Estimates, from a fitted model

For each compound: ML-estimated thermal conductivity k [W/(m K)]; ML-estimated atomic volume [Å³/atom]; ML-estimated Debye temperature [kelvin]
HfLi2MoO6 2.9, 10.61, 470
SrGe0.2C0.8O3 1.2, 12.75, 410
Tl3VO4 1.0, 19.33, 160
Ba5Al2Li6 (Pbam) 3.6, 33.9, 180
BiFeS (F-43m, no. 216) 3.1, 19.27, 280
Ag7Fe3Li 38, 15.77, 240
Ag8GeO6 1.0, 15.07, 200
Cd3MgTe4 (I-42m, no. 121) 2.3, 33.2, 160
Cu4Zr3S15 2.3, 19.48, 300
Ca4.7Nd0.3P3O12F 2.0, 12.55, 540
EuNaO2 4.9, 14.39, 370
KO2Y 6.6, 15.93, 460
Rh3As4 7.8, 16.27, 340
CsI0.97Cl0.03 0.9, 47.4, 120
Cu2Ga2Zn3 (P21/c, no. 14) 73, 14.51, 350
Ta0.8Sc0.2O3 (I4/mmm) 2.9, 14.09, 390